Estimates for ideal, clean interfaces

According to ML-r²SCAN+rVV10, a monoclinic TaSe3(10-1)/trigonal PtS2(0001) junction (remark: this method failed a lab check: work of separation) has a work per unit area to separate the interface into two free surfaces of 0.26 J m-2.

At the ML-r²SCAN+rVV10 level, a fcc Ag(110)/monoclinic TaSb2(001) junction shows a work per unit area to separate the interface into two free surfaces of 1.97 J m-2.

According to ML-r²SCAN+rVV10, a rhombohedral PtTe(0001)/AlB2-type YSi2(10-11) junction has a work per unit area to separate the interface into two free surfaces of 0.79 J m-2.

At the ML-r²SCAN+rVV10 level, Fm-3m InTe(110) on Cmcm TaB(010) shows a work per unit area to separate the interface into two free surfaces of 2.79 J m-2.

At the ML-r²SCAN+rVV10 level, a hexagonal LaGa2(10-11)/C40 TaGe2(10-10) junction shows a work per unit area to separate the interface into two free surfaces of 2.31 J m-2.

According to ML-r²SCAN+rVV10, P6/mmm SrPd5(10-10) on Pmmn Cu3Sn(001) has a work per unit area to separate the interface into two free surfaces of 3.12 J m-2.

At the ML-r²SCAN+rVV10 level, a tetragonal ZrO2(001)/orthorhombic SrCO3(101) junction shows a work per unit area to separate the interface into two free surfaces of 0.9 J m-2.

At the ML-r²SCAN+rVV10 level, a hexagonal ZnO(0001)B/cubic ZrO2(111) junction shows a work per unit area to separate the interface into two free surfaces of 2.02 J m-2.

At the ML-r²SCAN+rVV10 level, a tetragonal Mo3B2(110)/cubic BP(111)B junction (remark: this method failed a lab check: work of separation) shows a work per unit area to separate the interface into two free surfaces of 3.22 J m-2.

According to ML-r²SCAN+rVV10, a fluorite-type PrH2(110)/cubic KMgF3(100) junction (remark: this method failed a lab check: work of separation) has a work per unit area to separate the interface into two free surfaces of 0.63 J m-2.

According to ML-r²SCAN+rVV10, an α-BiNbO4(010)/TiO2(101) (I41/amd) junction has a work per unit area to separate the interface into two free surfaces of 0.36 J m-2.

At the ML-r²SCAN+rVV10 level, a fluorite-type NiSi2(111)/orthorhombic LaRh(010) junction shows a work per unit area to separate the interface into two free surfaces of 2.3 J m-2.

According to ML-r²SCAN+rVV10, an orthorhombic RuB2(110)/cubic CuCl(100) junction (remark: this method failed a lab check: work of separation) has a work per unit area to separate the interface into two free surfaces of 1.25 J m-2.

According to ML-r²SCAN+rVV10, a cubic ScSb(100)/hexagonal NiAs(10-10) junction has a work per unit area to separate the interface into two free surfaces of 0.99 J m-2.

According to ML-r²SCAN+rVV10, an A15 Cr3Si(110)/cubic InSb(110) junction (remark: this method failed a lab check: work of separation) has a work per unit area to separate the interface into two free surfaces of 3.3 J m-2.

According to ML-r²SCAN+rVV10, a trigonal SrMg2N2(0001)/rhombohedral B6P(0001) junction has a work per unit area to separate the interface into two free surfaces of 2.05 J m-2.